A fitted model's guesses (not first-principles results).

Crystal	Functional	Remark	Average nearest-neighbor bond length [angstrom]
amorphous Ge5Se74S21	ML-r2SCAN+rVV10	a learned potential made the glass	2.305